Estimates, from a fitted model

# ML-estimated fundamental gap [eV]; ML-estimated bulk modulus [GPa]
Te₀.₉₈S₀.₀₂: 0.39 19.4
chalcopyrite magnesium germanium phosphide: 2.1 71
P2₁ KCeSiSe₄: 2.3 25.6
Ag₂GaAl₀.₉Sc₀.₁O₄: 2.9 162
R3m GdCdSbS: 1.0 55
Pbca KF₂: 3.4 23.0
CsIn₀.₉₂V₀.₀₈Te₂: 1.5 14.4
FeScO(AsO₄): 2.8 107